README: all listed values are machine-learned estimates of what the stated method would give and should not be cited as calculations or measurements. Some random noise has been added.

We consider the Os (hcp)/Si(110) heterointerface hosting a single H interstitial (remark: an idealized interface), for which the ML-estimated r2SCAN segregation energy (energy change on moving the dopant from inside the semiconductor to its most stable interface site) is -1.06 eV.
For a system consisting of a substitutional Sb atom at the WNi₄/Si(111) interface (remark: an idealized interface), the ML-estimated r2SCAN solute segregation energy (energy with the dopant at its preferred interface site less that with it in the semiconductor) is -1.0 eV.
The interface segregation energy (lowest-energy interface site minus semiconductor bulk site) for the O interstitial at the interface between La and Si(100) (remark: an idealized interface), according to ML-estimated r2SCAN, is about -2.75 eV.
The value we adopt for the ML-estimated r2SCAN segregation energy (best interface site versus semiconductor bulk, negative values favour pile-up) of an interface between AuZn (relaxed from COD 1510322) and Ge(100) containing C on the Ge sublattice (remark: an idealized interface) is -0.45 eV.
ML-estimated r2SCAN puts the best-site segregation energy (interface minus semiconductor interior) for Zr on Si(111) with the As-on-Si substitution at the interface (remark: an idealized interface) at -1.4 eV.
Property: segregation energy (minimum dopant energy over interface sites minus its energy within the semiconductor); system: interstitial S at the interface between Ni₂Ga₃ and Si(100) (remark: an idealized interface); ML-estimated r2SCAN value: about -1.4 eV.
The value we adopt for the ML-estimated r2SCAN segregation energy (negative when the best interface site is more stable than a site inside the semiconductor) of one O atom in an interstitial position at the buried interface of Bi-covered Si(100) (remark: an idealized interface) is -0.5 eV.
Property: segregation energy (dopant energy at the best interface site minus that inside the semiconductor); system: the S-on-Si substitution where Ni meets Si(100) (remark: an idealized interface); ML-estimated r2SCAN value: -2.1 eV.
Question: For the O interstitial at the interface of ZrGa₂ on Ge(100) (remark: an idealized interface), what is the bulk-to-interface transfer energy (dopant energy at the best interface site minus that in the semiconductor) in ML-estimated r2SCAN? Answer: -2.14 eV.
For the segregation energy (minimum dopant energy over interface sites minus its energy within the semiconductor) of a single Sb atom replacing Si in the interfacial region of TaB (relaxed from COD 2310099)/Si(110) (remark: an idealized interface), ML-estimated r2SCAN yields -0.8 eV.
Question: For interstitial Nb located at the Ge(100)/Sr boundary (remark: an idealized interface), what is the segregation energy (best interface site versus semiconductor bulk, negative values favour pile-up) in ML-estimated r2SCAN? Answer: -2.13 eV.
For the interfacial segregation energy for one Mo atom in an interstitial position at the Si(110) face beneath a layer of Sn (remark: an idealized interface), the ML-estimated r2SCAN value is -1.79 eV.
